Output of a DFT surrogate for possibly hypothetical materials (not first-principles results)

ML-r2SCAN gives a Hf/O-terminated diamond(100) stack an interface energy of -6.23 J/m².

ML-r2SCAN+rVV10 with HSE06 band edges gives Pnnm RuP<sub>2</sub>(101) with a P6<sub>3</sub>/mmc LiO(10-10) overlayer a valence offset (film less substrate) of -0.63 eV.

ML-r2SCAN predicts that AlInGaBN4 (P-1) (remark: without LO-TO splitting) has a highest zone-center phonon of 992 cm-1.

ML-r2SCAN+rVV10 with HSE06 band edges gives Fdd2 PtF<sub>4</sub>(100) with a P4/nmm SnO(001) overlayer a valence offset (film less substrate) of 1.74 eV.

ML-r2SCAN predicts that SiNi<sub>3</sub>Ge<sub>2</sub>O<sub>9</sub> (Cm, no. 8) has a static dielectric constant of 8.9.

an ML model of a dielectric-dependent hybrid+SOC gives the SrSn<sub>0.75</sub>Zr<sub>0.25</sub>O<sub>3</sub>–KTaO<sub>3</sub> heterointerface, pseudomorphic on PbSnO<sub>3</sub>(001) (remark: this method failed a lab check) an electron barrier from the first layer into the second of -1.18 eV.

ML-HSE06+SOC predicts that the AlSb–In<sub>0.1875</sub>Al<sub>0.8125</sub>As<sub>0.5</sub>Sb<sub>0.5</sub> heterointerface, pseudomorphic on In<sub>0.375</sub>Al<sub>0.625</sub>As(001) (remark: this method failed a lab check) has an electron barrier from the first layer into the second of 0.08 eV.

ML-HSE06+SOC predicts that the Mg<sub>0.5625</sub>Zn<sub>0.4375</sub>Se–MgSe<sub>0.5625</sub>S<sub>0.4375</sub> heterointerface, pseudomorphic on InP(001) (remark: this method failed a lab check) has a hole barrier from the first layer into the second of 0.59 eV.

ML-r2SCAN predicts that Ba<sub>3</sub>MoOSe<sub>4</sub> (Pnma, no. 62) has a shear modulus of 17.4 GPa.

ML-HSE06 gives NaKNpO4 (Imma) an estimated band gap of 3.73 eV.

ML-r2SCAN+U+rVV10 predicts that Li2MoCl6 (Pmc21) has an estimated band gap of 1.08 eV.

ML-r2SCAN gives Na<sub>2</sub>In<sub>2</sub>SnS<sub>6</sub> (Cc, no. 9) an electronic permittivity by r2SCAN of 4.48.